Ce₄Ni₇S₆O₈ (space group C2); ML-r2SCAN+U; ΔEf -1.92 eV per atom